Estimates, from a fitted model

Columns: ML-estimated direct gap [eV]; ML-estimated shear modulus [GPa]; ML-estimated thermal conductivity [W/mK]; ML-estimated compression modulus [GPa]; ML-estimated highest Γ-point phonon frequency [cm⁻¹]
AgIn₀.₉₇Sn₀.₀₃O₂ (No. 166): 2.97, 34.1, 5.4, 133, 618
GeS₀.₅₆Se₀.₄₄: 1.39, 21.3, 1.5, 38.9, 300
Sn0.1Pb0.9Se0.9S0.1: 0.45, 25.7, 1.0, 51, 71.0
Cs₂PtN₂: 1.66, 11.7, 1.8, 26.8, 1073
CeZr₂O₆: 3.35, 78, 4.8, 160, 711
Ga4SiC4: 2.60, 99, 10, 155, 866
Na₄Ni₃O₆: 1.57, 47.3, 5.8, 96, 609
Ge₃P₃Ir: 1.61, 82, 10, 129, 411
Rb₂LaBr₅: 5.13, 8.1, 0.60, 16.3, 160
Ca₁.₂₄Pr₀.₇₆CoO₄ (No. 139): 2.07, 69, 3.1, 134, 680
SrDyCu0.6Ag0.4Se3: 2.22, 27.1, 1.0, 52, 194
ErTeCl: 2.46, 16.6, 2.0, 30.9, 224
Sr2BiTaO6: 3.51, 54, 1.4, 125, 781
P₁₂O: 1.97, 16.2, 4.5, 22.2, 869
Ba3Hf3PBr2N7: 3.09, 44.9, 2.5, 86, 972
Li₅BS₄: 4.16, 17.9, 3.0, 32.3, 883